# Learned estimates of DFT results for materials that may not exist (not simulated directly)

With ML-DFT (r2SCAN), we obtain for Zr5In4Al (P4/mmm, no. 123) a daylight through a 10 nm film of 28 %.

Calculations on RbTl4Br2Cl3 (Immm, no. 71) with ML-r²SCAN + SOC yield a valence spin splitting coefficient α of 0.000 eV Å.

Calculations on C3H10N2O3 (P21/c, no. 14) with ML-r²SCAN+rVV10 yield a distance to the next conduction band of 0.0 eV.

Calculations on InWF6 (C2/m, no. 12) with ML-r²SCAN+U shifted to the HSE06 gap yield a birefringence at 589 nm of 0.05.